Machine-learning estimates, not calculations

Task: estimate the ML-predicted HSE06 result for a C_Ga substitution next to a Ni atom at an interstitial site in wurtzite GaN.
Answer: fixed-charge binding energy for C_Ga(+1) + Ni_i(+2) → C_Ga–Ni_i(+3) 0.31 eV

Task: estimate the ML-predicted HSE06 result for one Ag atom in place of a host Si atom and an extra Na atom between lattice sites on neighbouring sites in 3C-SiC.
Answer: binding energy (positive if they attract) (Ag_Si(-1) + Na_i(+1) → Ag_Si–Na_i(0)) 1.03 eV

Q: What does ML-estimated HSE06 give for Ti at a site normally held by Zn immediately neighbouring a single F atom replacing O in wurtzite ZnO?
A: The complex binding energy, F_O(+1) + Ti_Zn(+1) → F_O–Ti_Zn(+2) is -0.71 eV.

Q: What does estimated HSE06 give for a single B atom replacing Hf adjacent to the C_i defect in monoclinic HfO2 [P21/c]?
A: The complex binding energy with E_F at the conduction band's bottom is 0.48 eV.